## HgPtO2 (space group R-3m), O migration by the vacancy mechanism, path: the easiest
ML-r²SCAN on a learned potential's paths results
migration barrier: 2.10 eV

## Y3OsSe2(001) surface (space group C2/m)
ML-r²SCAN+rVV10 results
workfunction: 4.14 eV